README: all listed values are machine-learned estimates of what the stated method would give and should not be cited as calculations or measurements. Some random noise has been added.

We report the ML-estimated HSE total neutral-cluster binding energy for a cluster of two Se and two In substituted next to a vacancy in Si-I as 8.18 eV.
Our ML-estimated r2SCAN+rVV10 estimate of the interfacial work of separation for a film of Cu (111) on BaO-terminated cubic perovskite-structured BaZrO3 (001) with 2.8e14 chlorine atoms per square centimetre at the interface (remark: this method failed a lab check: a work of adhesion's change between two substrates) is 0.4 J/m^2.
The relaxed separation work (lower of the values for leaving the impurity on the film or on the substrate) that ML-estimated r²SCAN assigns to pseudobrookite-structured Ta3N5 (011) covered first with 6.2 atoms of oxygen per square nanometre and then with Cu (111) (remark: not checked against measurements) is 1.6 J/m^2.
At the ML-estimated r²SCAN level, the impurity-modified work of separation for TiN (001) on Al-terminated 211 MAX-structured Ti2AlC (0001) with oxygen at 12.4 atoms per nm² trapped beneath the film (remark: not checked against measurements) is about 0.49 J/m^2.
The table lists the ML-estimated r²SCAN dopant segregation energy (positive if the dopant prefers the semiconductor interior to every interface site) for the niobium interstitial at the boundary between Si3Ge (001) and a film of a-HfO2 (remark: an idealized interface; a learned potential made the glass) as about -1.32 eV.
Our ML-estimated r²SCAN estimate of the work of separation (relaxed, with the impurity staying on whichever surface gives the lower energy) for CuAl2-structured Ta2B (101) covered first with carbon impurities at 5.7e14 cm⁻² and then with W (110) (remark: not checked against measurements) is about 4.48 J/m^2.
Checked the ML-estimated HSE binding energy of the complex (positive means attraction) for neutral defects for interstitial Cu paired with Li at the B position in c-BN and got 7.41 eV.
Our ML-estimated HSE estimate of the overall binding energy for the GeAs3V cluster in silicon-I (remark: all defects neutral) is about 5.42 eV.
The relaxed adhesion energy (work per area to split the interface, minimized over which surface keeps the impurity) for Nb (110) on ζ-Fe2N-structured Mo2C (111) with nitrogen at 13.3 atoms per nm² between them (remark: not checked against measurements), according to ML-estimated r²SCAN, is 1.1 J/m^2.
Checked the ML-estimated r²SCAN interface segregation energy (lowest-energy interface site minus semiconductor bulk site) for one cobalt atom in an interstitial position at the plane of contact between Ba and Si (001) (remark: an idealized interface) and got -1.5 eV.
For the relaxed interfacial work of separation for the Al (111)/B-terminated aluminium diboride-structured ZrB2 (0001) interface with 1.2e15 atoms/cm² of chlorine (remark: not checked against measurements), the ML-estimated r²SCAN value is 0.2 J/m^2.
Note on Br on N's site next to Te on N's site in wurtzite AlN (P63mc): binding energy (positive if they attract) (between neutral defects) with ML-estimated HSE is -0.72 eV.
For the B_i defect at an interface site in the Ca5Si3 (relaxed from COD 1525743)/Ge (111) stack (remark: an idealized interface), the best-site segregation energy (interface minus semiconductor interior) expected from ML-estimated r²SCAN is -3.20 eV.
For silicon at a site normally held by Ge at the interface between V3Pt (relaxed from COD 1538794) and Ge (110) (remark: an idealized interface), the ML-estimated r²SCAN best-site segregation energy is about -0.1 eV.
When a W–La defect pair (WGe–LaGe) in zinc-blende Si0.5Ge0.5 (an ordered alloy) is treated with ML-estimated HSE, the association energy (positive = bound) for neutral defects is 0.9 eV.
